{"formula": "ScMg2(001) slab", "sg": "#63", "xc": "ML-r²SCAN", "work function [eV]": 3.77}
{"formula": "CoGaGe", "sg": "P21/m", "xc": "ML-r²SCAN", "plasma frequency [eV]": 3.70}
{"formula": "Li3B5O8(OH)2", "sg": "#1", "xc": "ML-r²SCAN", "static permittivity": 6.13}
{"formula": "MgTa2O6", "sg": "#60", "case": "tantalum self-interstitial", "xc": "ML-r2SCAN with HSE06 band edges", "remark": "further charges may be stable", "transition level above valence band (0/-1) [eV]": 4.73}
{"formula": "Hf9W4Se", "sg": "#194", "case": "vacancy-mediated selenium self-diffusion, path: the easiest", "xc": "ML-r2SCAN on a learned potential's paths", "migration barrier [eV]": 3.94}
{"formula": "R-3m KLuS2(10-14) on Pm-3m KMgF3(110)", "xc": "ML-r2SCAN+rVV10", "remark": "this method failed a lab check", "work of separation [J/m²]": 0.60}
{"formula": "Na2GeMoO6", "sg": "#14", "xc": "ML-r²SCAN", "remark": "without LO-TO splitting", "top optical phonon [cm-1]": 876}
{"formula": "In0.8125Ga0.1875As/In0.625Al0.375As0.5Sb0.5 on InP(001)", "xc": "ML-HSE06 + spin-orbit coupling", "remark": "this method failed a lab check", "electron barrier from the first layer into the second [eV]": 0.77}
{"formula": "HfTa5Sn4(11-2) slab", "sg": "#12", "xc": "ML-r²SCAN", "adsorption energy of H by r2SCAN [eV]": -1.25}
{"formula": "CoSi on InP(001)", "xc": "ML-r²SCAN", "interface energy [J/m²]": 1.62}
{"formula": "BaCo2As2", "sg": "#139", "xc": "ML-GGA-PBEsol", "phonon-limited resistivity at 300 K [μΩ cm]": 32.1}
{"formula": "CuTc on an a-HfSiO4 substrate", "xc": "ML-r²SCAN", "remark": "a learned potential made the glass; this method failed a lab check", "effective work function [eV]": 4.25}